Surrogate-model predictions

1. alpha-Al2O3, Be_Al-Ta_Al pair: ML-HSE06 stabilization energy of the pair in Be_Al(-1) + Ta_Al(+2) → Be_Al–Ta_Al(+1) 1.32 eV
2. anatase TiO2 (I41/amd), 1NN complex of one Br atom in place of a host O atom with Fe on the Ti sublattice: ML-predicted HSE06 binding energy (Fermi level at mid-gap) 0.31 eV
3. wurtzite AlN (P63mc), Si occupying one Al site and an interstitial Fe atom side by side: ML-predicted HSE06 (remark: shallow levels aren't counted) E(+1/-1) − E_VBM 5.02 eV
4. wurtzite ZnO, complex of substitutional zirconium on the zinc sublattice and a hydrogen interstitial: ML-HSE06 fixed-charge binding energy for Zr_Zn(+2) + H_i(+1) + 2 e⁻ → Zr_Zn–H_i(+1) -0.37 eV